According to ML-r2SCAN+rVV10, C10H9ClO2 (space group P-1) has an average electron effective mass of 6.3 m_0.
According to ML-DFT (r2SCAN), Rb(H2SeO3)(HSeO3) (space group Fdd2) has an average electron effective mass of 2.62 m_0.
At the ML-DFT (r2SCAN) level, Bi2O2Te (space group P-3m1) shows an average electron effective mass of 0.196 m_0.
At the ML-r2SCAN+rVV10 level, Ni2C6P2O9 (space group P-43m) shows an average electron effective mass of 10.4 m_0.
At the ML-DFT (r2SCAN) level, MnCd2In2Ga4S12 (space group Pm) shows an average electron effective mass of 0.268 m_0.
According to ML-DFT (r2SCAN), ordered K0.5Li0.5YO2 (space group Cmcm) has an average electron effective mass of 0.83 m_0.
At the ML-r2SCAN+U level, Cr3B7O13I boracite shows an average electron effective mass of 30 m_0.
At the ML-r2SCAN+U level, SrMg2VF8 (space group Cmmm) shows an average electron effective mass of 0.55 m_0.
According to ML-DFT (r2SCAN), ordered Rb0.5Na0.5As4H3O12 (space group F222) has an average electron effective mass of 0.52 m_0.
At the ML-HSE06 with spin-orbit coupling where it matters, over all directions level, Sr2Y2Se5 (space group P31m) shows an average electron effective mass of 0.56 m_0.
According to ML-r2SCAN+rVV10, Na2GeICl3 (space group Imm2) has an average electron effective mass of 0.33 m_0.
At the ML-DFT (r2SCAN) level, Mg2SnTa2O8 (space group C2/c) shows an average electron effective mass of 4.7 m_0.
At the ML-r2SCAN+U level, Sr2YAl3Cr22O41 (space group Pc) shows an average electron effective mass of 11.4 m_0.
At the ML-DFT (r2SCAN) level, FrBF4 (space group Cmcm) shows an average electron effective mass of 0.51 m_0.
According to ML-r2SCAN+U, Cu17O4(PO6)2(PO4)4 (space group P2/m) has an average electron effective mass of 6.8 m_0.
At the ML-DFT (r2SCAN) level, ordered La3Al0.5Ga0.5Se6 (space group P31c) shows an average electron effective mass of 0.96 m_0.